This document contains no calculations or measurements, only machine-learned estimates of what each named method would give. Some random noise has been added.

For the pair binding energy (neutral charge states, negative if unbound) of an extra Na atom between lattice sites and an interstitial Co atom on neighbouring sites in SiGe (F-43m), surrogate HSE06 yields 1.0 eV.
The surrogate r2SCAN+rVV10 data give the interfacial work of separation (both surfaces relaxed, impurity retained by the one that binds it more strongly) for the Li(110)-on-rock salt-type ZrN(001) interface carrying an amount of B equivalent to 0.42 ML (remark: this method has passed no lab check, and failed one on pairs that react) as 2.0 J/m2.
Within the surrogate r2SCAN approximation, the interfacial segregation energy for an interface between RhSi (FeSi type) and SiGe(001) containing the vanadium interstitial (remark: an idealized interface) takes the value -1.7 eV.
The surrogate HSE06 data give the total association energy (energy released when the vacancy and all dopants come together, all species neutral) for a vacancy decorated with two Ge and one C on adjacent substitutional sites in Si as 1.44 eV.
Surrogate HSE06 | silicon containing an interstitial Ag atom attached to a vacancy decorated with three Zn on adjacent substitutional sites (remark: all defects neutral) | incremental interstitial binding energy | 3.4 eV
Within the surrogate r2SCAN approximation, the interfacial segregation energy for one Hf atom in an interstitial position located at the Si3Ge(001)/amorphous Y2Zr2O7 boundary (remark: an idealized interface; a learned potential made the glass) takes the value -2.71 eV.
Surrogate HSE06 puts the neutral complex binding energy for a vacancy on the Zn sublattice immediately neighbouring the F_i defect in zinc-blende ZnTe at about 1.4 eV.
For reference, the surrogate HSE06 pairwise binding energy for the Ti_i defect adjacent to a single Pd interstitial in SiC (F-43m) (remark: all defects neutral) is about 3.0 eV.
At the surrogate HSE06 level, the neutral-state binding energy for substitutional Zn immediately neighbouring the Ta interstitial in silicon is 2.3 eV.
Result for the first-neighbour pair formed by the Pd_Ge substitutional defect and a single Re atom replacing Ge in SiGe, surrogate HSE06 level, defect binding energy (pair and separate parts all uncharged, positive means bound): about 0.3 eV.
